- a-Zn0.65In0.25Ta0.1O1.275: ML-r²SCAN+rVV10 (remark: a learned potential made the glass) formation energy -1.85 eV/atom
- rhombohedral ZrTiN(01-15) in R3m, #160: an ML model of the study of adsorption in HSE06 (starting from r²SCAN's structures) ΔE_N* (HSE06) -3.21 eV